Rough figures, taken from calculations and perturbed at random.

Modelling Ti₂AlN/diamond(001) (remark: this method failed its lab check) with approximate r2SCAN with HSE06 band edges, one finds that the electron barrier is about 3.94 eV.
Entry for a-HfO₂ with a crystalline Ti₃MoN₄ metal gate, with 2 interfacial O atoms per nm² (remark: a learned potential made the glass): approximate DFT-r2SCAN unrelaxed work of separation = about 3.14 J/m².
Here the migration barrier (in all three dimensions) for S migration by the interstitial mechanism in BN (F-43m, zinc-blende, charge 0) is given by approximate DFT-r2SCAN as 4.6 eV.
The approximate DFT-r2SCAN functional places the free energy of segregation to grain boundaries for Co in Ru at 700 K at about -0.44 eV.
Entry for diffusion of the Re_Ti-Vac_Ti complex in hexagonal Ti (P6₃/mmc, hcp): approximate DFT-r2SCAN vacancy formation energy = about 2.03 eV.
Our approximate DFT-HSE06 estimate of the energy relative to the main interface site (in place of N, in the interior of In0.25Ga0.75N) for In₀.₂₅Ga₀.₇₅N on (0001) GaN with O substitution for N at the interface (incorporated dose: 2.85x10^14 at/cm2) is about 0.0 eV.
Estimated transition level above valence band (+1/0) for Ca on Al's site next to Zn on Al's site in α-Al2O3 (R-3c) (remark: the host may rearrange around Ca_Al–Zn_Al(+1)) (approximate PBE0): 1.48 eV.
Density functional theory with approximate DFT-HSE06 puts the binding energy (positive if they attract) (between neutral defects) for the aluminum–indium complex (Al_Hf–In_Hf) in monoclinic HfO₂ (remark: the host may rearrange around Al_Hf–In_Hf(0)) at 1.34 eV.
What does approximate DFT-HSE06 give for the binding energy (positive if they attract) (between neutral defects) of the aluminum–hydrogen complex (Al_Zn–Hᵢ) in ZnTe? 2.26 eV.
In the approximate r2SCAN+rVV10 with HSE06 band edges description of tetragonal SnO(001) on an orthorhombic LaAsTe(100) substrate, the valence offset (film less substrate) is about -0.02 eV.
Using approximate DFT-r2SCAN, we find that the top of the highest hop in which the guest moves for Sn migration by the vacancy mechanism in AlAs (F-43m, zinc-blende, on Al's site, paired with a vacancy of Al, charge -2) is about 2.10 eV.
Result for the Ti(101̄1)–single-layer WSSe (Se side down) interface, approximate r2SCAN+rVV10 level, unrelaxed work of separation: about 1.62 J/m².
Result for Au dissolved in Ni at 400 K, approximate DFT-r2SCAN level, segregation energy at the deepest site: about -0.75 eV.
Result for the Si₀.₇₅Ge₀.₂₅/Si(001) heterostructure with an interfacial Ge or Si atom replaced by Pb (incorporated dose: 1.69x10^14 at/cm2) (remark: the alloy is an ordered stand-in), approximate DFT-r2SCAN level, partition energy (inside Si0.75Ge0.25 less inside Si): 0.1 eV.
According to approximate DFT-HSE06, the energy relative to the main interface site (in place of Ga, in the first atomic layer of GaN) for Zn incorporated on Al or Ga sites at the AlN/GaN(0001) heterojunction interface (incorporated dose: 2.85x10^14 at/cm2) equals about -0.05 eV.
